Q: What does ML-r2SCAN+rVV10 give for 2L-HfTe2 (remark: this method failed a lab check)?
A: The work of separation is 0.31 J/m².

Q: What does ML-r2SCAN+rVV10 with HSE06 band edges give for antimony replacing tellurium (Sb_Te) in CsNaTe in P4/nmm (in the growth that favours it most) (remark: further charges may be stable)?
A: The formation energy with Fermi level in mid gap is 0.6 eV.